Estimates for ideal, clean interfaces

ML-r2SCAN+rVV10 gives F-43m GaAs(111)B on F-43m ZnSe(111)A an interfacial work of separation of 1.88 J/m2.